Estimated by a model fitted to DFT

Calculations on a complex of interstitial Co and C-site O (Coᵢ–O_C) in 4H-silicon carbide with surrogate HSE06 hybrid DFT (remark: shallow levels aren't counted) yield a (0/−) CTL above the VBM of 3.1 eV.